Surrogate-model predictions (not simulated directly):

rhombohedral La<sub>2</sub>Ag<sub>5</sub>Ni<sub>12</sub> (R-3m) by ML-DFT-r2SCAN -> T<sub>lum</sub> (film thickness 10 nm) 25.5 %
Sr2Ni2Sn (Immm) by ML-DFT-r2SCAN -> product of resistivity and electron mean free path along the most favourable axis 9.5 ×10⁻¹⁶ Ω m²
monoclinic Na<sub>2</sub>TiO<sub>2</sub>S (C2/c), at T = 300 K by ML-DFT-r2SCAN -> wavenumber below which vibrational modes carry 90% of the heat current 375 cm^-1
AgCa2TlSe4 (Cm), at 300 K by ML-r²SCAN+rVV10 -> median relaxation time of heat-carrying phonons 3.66 ps